Estimates for ideal, clean interfaces

Zr3Ge(100) [P42/n]/Nb2GaC(0001) [P63/mmc] interface by ML-r2SCAN+rVV10 → ideal work of separation 3.81 J/m^2
YIr2(100) [Fd-3m]/DyCl3(001) [Cmcm] interface by ML-r2SCAN+rVV10 (remark: this method failed a lab check: work of separation) → ideal work of separation 1.19 J/m^2
Pm-3m ZrIr3(100) on Pm-3m ZrRh3(111) by ML-r2SCAN+rVV10 → ideal work of separation 4.93 J/m^2
TiAl(001) [P4/mmm]/NbGe2(10-11) [P6222] interface by ML-r2SCAN+rVV10 → ideal work of separation 3.96 J/m^2
Sr(001) in contact with GeO2(0001) (quartz type) by ML-r2SCAN+rVV10 (remark: this method failed a lab check: a work of adhesion's change between two substrates) → ideal work of separation 2.34 J/m^2
Pm-3m Sr3SnO(100) on Pbca HfO2(001) by ML-r2SCAN+rVV10 (remark: this method failed a lab check: work of separation) → ideal work of separation 1.88 J/m^2
Immm V3B4(112) on Fm-3m ZrC(100) by ML-r2SCAN+rVV10 → ideal work of separation 3.45 J/m^2
Ag(111) [Fm-3m]/ZnCl2(010) [Pna21] interface by ML-r2SCAN+rVV10 (remark: this method failed a lab check: work of separation) → ideal work of separation 0.58 J/m^2
Ag3PS4(100) [Pmn21]/AlSb(110) [F-43m] interface by ML-r2SCAN+rVV10 → ideal work of separation 0.85 J/m^2
HfW2(110) [Fd-3m]/MgPd(110) [Pm-3m] interface by ML-r2SCAN+rVV10 → ideal work of separation 3.53 J/m^2
P6/mmm BaAg5(10-10) on I4/mmm In(101) by ML-r2SCAN+rVV10 → ideal work of separation 1.42 J/m^2
MgH2(100) [P42/mnm]/ScNiBi(110) [F-43m] interface by ML-r2SCAN+rVV10 → ideal work of separation 1.39 J/m^2
CsF(100) [Fm-3m]/K2Te(111) [Fm-3m] interface by ML-r2SCAN+rVV10 → ideal work of separation 0.21 J/m^2
ZrGe(110) [Pnma]/Na2S(110) [Fm-3m] interface by ML-r2SCAN+rVV10 (remark: this method failed a lab check: work of separation) → ideal work of separation 0.92 J/m^2
MoP(10-10) [P-6m2]/Bi2Ir2O7(110) [Fd-3m] interface by ML-r2SCAN+rVV10 → ideal work of separation 2.19 J/m^2
V5Si3(110) [I4/mcm]/ZnSe(110) [F-43m] interface by ML-r2SCAN+rVV10 (remark: this method failed a lab check: work of separation) → ideal work of separation 2.15 J/m^2